# Values estimated by a neural network for possibly hypothetical materials (not simulated directly)

According to ML-r2SCAN, Ca$_2$YbMnO$_6$ (P2$_1$/c, #14) has an effective mass of a hole (m*$_h$) of 5.6 m0.
At the ML-r²SCAN+rVV10 level, PbYInBr$_6$ (P-31c, #163) shows an effective mass of a hole (m*$_h$) of 0.94 m0.
According to ML-r2SCAN, scandium pyrogermanate (C2/m, #12) has an effective mass of a hole (m*$_h$) of 3.8 m0.
At the ML-r²SCAN+U level, Na$_2$CoAt$_2$F$_2$ (P-1, #2) shows an effective mass of a hole (m*$_h$) of 1.61 m0.
According to ML-r²SCAN+rVV10, Cs$_3$Rb$_3$Ba$_4$Sb$_4$Te$_{17}$ (I4/m, #87) has an effective mass of a hole (m*$_h$) of 1.04 m0.
According to ML-r²SCAN+rVV10, Te6H4CuN4O2 (P212121) has an effective mass of a hole (m*$_h$) of 2.12 m0.
At the ML-r2SCAN level, RaAs3O9 (Cc) shows an effective mass of a hole (m*$_h$) of 9.7 m0.
At the ML-r2SCAN level, Ba$_3$SrSi$_2$O$_8$ (C2/m, #12) shows an effective mass of a hole (m*$_h$) of 4.9 m0.
At the ML-r2SCAN level, K$_3$Tl$_9$H$_4$Cl$_2$F$_6$ (C2/m, #12) shows an effective mass of a hole (m*$_h$) of 1.24 m0.
At the ML-r²SCAN+U level, CuInF$_5$ (C2/c, #15) shows an effective mass of a hole (m*$_h$) of 10.4 m0.
According to ML-r²SCAN+U+rVV10, Na$_2$VF$_2$Cl$_2$ (Cmmm, #65) has an effective mass of a hole (m*$_h$) of 22.6 m0.
At the ML-r2SCAN level, SrRuF6 (R-3m) shows an effective mass of a hole (m*$_h$) of 17.3 m0.
At the ML-r²SCAN+U level, triclinic ordered K$_{0.25}$Rb$_{0.75}$BiC$_2$O$_6$ (P$\bar{1}$, triclinic) shows an effective mass of a hole (m*$_h$) of 8.1 m0.
According to ML-r2SCAN, LiAlTiO$_4$ (P4$_1$22, #91) has an effective mass of a hole (m*$_h$) of 3.5 m0.
At the ML-HSE06 with spin-orbit coupling where it matters, averaged at 300 K, over all directions level, Ge$_5$Se$_4$S (P3m1, #156) shows an average hole effective mass (HSE06) of 0.36 m0.
According to ML-r²SCAN+rVV10, CuYCaSSe2 (Cmcm, No. 63) has an effective mass of a hole (m*$_h$) of 1.02 m0.